Surrogate-model predictions

When hexagonal ZrB2(0001)/tetragonal SrTiN2(001) is calculated with estimated r2SCAN+rVV10 (remark: this method failed a lab check: work of separation), the interfacial work of separation is 1.3 J m⁻².

We ran estimated r2SCAN+rVV10 on α-Pt2Si(112)/cubic CaO(100) (remark: this method failed a lab check: work of separation) and found that its interfacial work of separation is 1.13 J m⁻².

We ran estimated r2SCAN+rVV10 on cubic AlAs(100)/tetragonal BaTiO3(100) and found that its interfacial work of separation is 1.83 J m⁻².

When orthorhombic LaRh(001)/orthorhombic CoGe2(110) is calculated with estimated r2SCAN+rVV10, the interfacial work of separation is 2.82 J m⁻².

When hexagonal Ru(0001)/bcc Na(111) is calculated with estimated r2SCAN+rVV10, the interfacial work of separation is 1.62 J m⁻².

We ran estimated r2SCAN+rVV10 on Im-3m Li(110) on Pnma Nb2C(100) and found that its interfacial work of separation is 2.2 J m⁻².

We ran estimated r2SCAN+rVV10 on marcasite-type NiSb2(101)/tetragonal Ta3B2(100) and found that its interfacial work of separation is 3.24 J m⁻².

When orthorhombic SrNbO3(100)/trigonal Si3N4(10-10) is calculated with estimated r2SCAN+rVV10 (remark: this method failed a lab check: work of separation), the interfacial work of separation is 2.73 J m⁻².